ML estimates for real and hypothetical materials

ML-r2SCAN with HSE06's shift gives a-(Al2O3)0.236(SiO2)0.338(CaO)0.311(B2O3)0.115 (remark: a learned potential made the glass; this method failed a lab check) a predicted Tauc band gap of 6.43 eV. ML-DFT (r2SCAN) gives strontium platinum antimonide (Sr4PtSb2) (I-42d) a me* of 1.03 m0.